Machine-learning estimates, not calculations

With surrogate r2SCAN+rVV10, we obtain for LaRu2(100)/AlInN2(010) [wurtzite (10-10)] (remark: this method failed a lab check: work of separation) a work of separation of 2.86 J/m².

Calculations on P63/mmc Cr2AlC(0001) on R-3 BiI3(01-12) with surrogate r2SCAN+rVV10 (remark: this method failed a lab check: work of separation) yield a work of separation of 2.05 J/m².

With surrogate r2SCAN+rVV10, we obtain for Pd4Se(100)/Bi2GeO5(110) (remark: this method failed a lab check: work of separation) a work of separation of 1.46 J/m².

With surrogate r2SCAN+rVV10, we obtain for NaF(100)/Mg2Ge(111) a work of separation of 0.55 J/m².